Estimated by a model fitted to DFT

1. polar orthorhombic HfO2, Na_i defect and a vacancy left by a missing O atom side by side: ML-estimated HSE06 (remark: shallow levels aren't counted) ε(-1/-3) above the valence band maximum 5.82 eV